Estimated by a model fitted to DFT

estimated HSE predicts that a Li interstitial neighboring a Hf-site vacancy in o-HfO₂ [Pca2₁, No. 29] has a pairing energy (isolated defects minus complex) for V_Hf (q = 0) + Liᵢ (q = +1) -> (V_Hf–Liᵢ) (q = +1) of 1.87 eV. estimated HSE predicts that Al-site Ti neighboring O-site P in alpha-Al₂O₃ [R-3c, No. 167] has a pairing energy (isolated defects minus complex) for P_O (q = +4) + Ti_Al (q = +1) -> (P_O–Ti_Al) (q = +5) of -1.09 eV.